Estimates, from a fitted model

# ML-estimated bandgap [eV]; ML-estimated melting point [K]; ML-estimated hardness [GPa]; ML-estimated enthalpy of formation [eV/atom]
K4BaSn3I12: 1.92 708 0.52 -1.17
Sr3SbHO4: 2.83 1461 3.7 -2.39
La(AlO2)3: 6.49 2142 11 -3.58
orthorhombic TaRb3S4 (space group Pnma, orthorhombic): 3.36 1130 0.9 -1.44
DyZn0.04Mn1.96O5: 1.43 1898 11 -2.65
NaAu(PS3)2: 2.19 726 1.2 -0.45
InSb0.99Bi0.01: 0.17 789 2.6 -0.15
CeLi2P2S7: 2.35 1065 2.2 -1.17
Cu2ON2: 2.22 660 2.3 0.06
Ga2PtBr8: 2.50 491 1.0 -0.83
Li1.92Ag0.08NiSn3S8: 1.23 1041 2.6 -0.73
Nd2Ti2S2O5: 1.92 1929 6.6 -3.18
In0.77Ga1.23HgSe4: 1.78 1138 1.9 -0.59
Ag2HgSnS4: 1.38 1104 1.3 -0.30
Al0.8Mn0.2N: 3.65 2126 16 -1.39
orthorhombic Ba3Sc1.98La0.02N4 (space group Pnna, orthorhombic): 1.82 1599 5.6 -1.27
La0.04AsP0.96Ru: 0.77 1552 11 -0.52
LaMgPO: 2.11 2023 6.5 -2.34
Pb3FeNb2O9: 1.83 1462 4.8 -2.07
orthorhombic Li0.8Zn0.1Ge1.9Al0.2N3 (space group Cmc21, orthorhombic): 3.82 1619 14 -0.55
K0.8Ag1.2SrGeS4: 2.44 1167 2.1 -1.11
Li6Nb2O11PbSi: 3.80 1386 5.7 -2.56
ScAgS2: 2.07 1510 1.9 -1.43
Gd2CrN3: 0.72 2121 12 -1.46